amorphous Co63B31C6; ML-r2SCAN (remark: a learned potential made the glass); formation energy 0.04 eV atom⁻¹
amorphous Ge69B29Co2 oxide; ML-r2SCAN+rVV10 (remark: a learned potential made the glass); formation energy -1.94 eV atom⁻¹
amorphous 59BaO·41ZrO₂; ML-r2SCAN+rVV10 (remark: a learned potential made the glass); formation energy -3.37 eV atom⁻¹
amorphous Sn₃Ge₃₄Se₂₅S₃₈; ML-r2SCAN+rVV10 (remark: a learned potential made the glass); formation energy -0.24 eV atom⁻¹
Ni₈₆La₄Si₁₀ glass; ML-r2SCAN (remark: a learned potential made the glass); formation energy -0.09 eV atom⁻¹
amorphous Si₇B₇₆N₇H₁₀ (density 2.358 g/cm³); ML-r2SCAN+rVV10 (remark: a learned potential made the glass); formation energy 0.08 eV atom⁻¹
amorphous Ge32Se42Te26; ML-r2SCAN+rVV10 (remark: a learned potential made the glass); formation energy -0.10 eV atom⁻¹
amorphous Al52Zn23Si17La8 oxide; ML-r2SCAN+rVV10 (remark: a learned potential made the glass); formation energy -2.93 eV atom⁻¹